Within ML-r²SCAN+U+rVV10, rhombohedral manganese platinum oxide Mn₃PtO₈ (space group R3̄m) is found to have a maximum local magnetic moment of 2.70 μ_B.
Within ML-r²SCAN+rVV10, Mn3GeSe5 (space group P21/c) is found to have a maximum local magnetic moment of 4.3 μ_B.
tetragonal intermetallic Ca₂NiZn₇ (space group P4̄m2) was studied in ML-DFT-r2SCAN, where its maximum local magnetic moment equals 0.329 μ_B.
Within ML-r²SCAN+U, orthorhombic C₄H₆MnO₅ (space group Pna2₁) is found to have a maximum local magnetic moment of 4.3 μ_B.
hexagonal rubidium manganese tin oxide Rb₄Mn₃Sn₂O₉ (space group P6₃cm) was studied in ML-DFT-HSE06, where its maximum local magnetic moment equals 4.1 μ_B.
Within ML-DFT-r2SCAN, CuMgO2 (space group C2/m) is found to have a maximum local magnetic moment of 0.65 μ_B.
Al8Bi2Te2IrRu2Rh (space group P3m1) was studied in ML-DFT-r2SCAN, where its maximum local magnetic moment equals 0.153 μ_B.
Within ML-r²SCAN+rVV10, rhombohedral Mo2 Nb1 S2 Se4 (space group R3m) is found to have a maximum local magnetic moment of 0.44 μ_B.